{"compound": "Co2IrAl2B2", "space_group": "Cmmm", "method": "ML-r2SCAN meta-GGA", "13 component of the elastic stiffness tensor in Voigt notation [GPa]": 158}
{"compound": "C5H12PtIN2S", "space_group": "P-1", "method": "ML-r²SCAN+rVV10", "13 component of the elastic stiffness tensor in Voigt notation [GPa]": 8}
{"compound": "CaGe5Te6", "space_group": "C2/m", "method": "ML-r²SCAN+rVV10", "13 component of the elastic stiffness tensor in Voigt notation [GPa]": 31}
{"compound": "NiPtO", "space_group": "P3221", "method": "ML-r2SCAN meta-GGA", "13 component of the elastic stiffness tensor in Voigt notation [GPa]": 141}
{"compound": "Ba2CaPt7Ga2", "space_group": "R-3m", "method": "ML-r2SCAN meta-GGA", "13 component of the elastic stiffness tensor in Voigt notation [GPa]": 82}
{"compound": "SrZr2Y2O", "space_group": "P4/mmm", "method": "ML-r2SCAN meta-GGA", "13 component of the elastic stiffness tensor in Voigt notation [GPa]": 40}
{"compound": "Th2Sc3S4", "space_group": "P-3m1", "method": "ML-r2SCAN meta-GGA", "13 component of the elastic stiffness tensor in Voigt notation [GPa]": 73}
{"compound": "RbHo2Ag3Te5", "space_group": "Cmcm", "method": "ML-r²SCAN+rVV10", "13 component of the elastic stiffness tensor in Voigt notation [GPa]": 25}